Estimates for ideal, clean interfaces

At the ML-r2SCAN+rVV10 level, Fm-3m MnS(100) on P-43m Cu3VS4(110) shows an interfacial work of separation of 0.8 J m⁻².
According to ML-r2SCAN+rVV10, bcc Nb(110)/double perovskite Ca₃WO₆(010) (remark: this method failed a lab check: work of separation) has an interfacial work of separation of 2.3 J m⁻².